Surrogate-model predictions

Within ML-estimated r2SCAN+rVV10, a W(100) [Pm-3n]/YB2(11-20) [P6/mmm] stack is found to have a work of separation per unit area of 4 J/m2. P63/mmc Tc(10-11) on F-43m CuCl(110) was studied in ML-estimated r2SCAN+rVV10 (remark: this method failed a lab check: work of separation), where its work of separation per unit area equals 2.2 J/m2. a Ta4N5(001) [I4/m]/SrSi6N8(100) [Imm2] stack was studied in ML-estimated r2SCAN+rVV10 (remark: this method failed a lab check: work of separation), where its work of separation per unit area equals 2.4 J/m2. a V6C5(0001) [P3_112]/CsS(010) [Immm] stack was studied in ML-estimated r2SCAN+rVV10 (remark: this method failed a lab check: work of separation), where its work of separation per unit area equals 1.5 J/m2. Within ML-estimated r2SCAN+rVV10, P4/mmm TiAl(001) on F-43m AlP(100) (remark: this method failed a lab check: work of separation) is found to have a work of separation per unit area of 3.9 J/m2. Within ML-estimated r2SCAN+rVV10, a KPrO2(10-14) [R-3m]/MoO3(100) [Pnma] stack is found to have a work of separation per unit area of 1.1 J/m2. Within ML-estimated r2SCAN+rVV10, the NiAl(110)–NiGe(011) (MnP structure) interface (remark: this method has passed no lab check, and failed one on pairs that react) is found to have an interface separation energy of 2.6 J/m2. Within ML-estimated r2SCAN+rVV10, a PdCu3(100) [Pm-3m]/TiGa3(001) [I4/mmm] stack is found to have a work of separation per unit area of 4 J/m2. Within ML-estimated r2SCAN+rVV10, a FeRh(100) [Pm-3m]/XeF2(101) [I4/mmm] stack (remark: this method failed a lab check: work of separation) is found to have a work of separation per unit area of 6.8 J/m2. Within ML-estimated r2SCAN+rVV10, a GeTe(100) [Fm-3m]/SrHfO3(010) [Pnma] stack is found to have a work of separation per unit area of 0.9 J/m2. Within ML-estimated r2SCAN+rVV10, I4/m Hf5Te4(110) on Fm-3m Rh(111) is found to have a work of separation per unit area of 2.7 J/m2. the Ti(0001)–Hf-ended SrHfO3(101) (orthorhombic perovskite structure) interface was studied in ML-estimated r2SCAN+rVV10 (remark: this method failed a lab check: a work of adhesion's change between two substrates), where its interface separation energy equals 2.2 J/m2.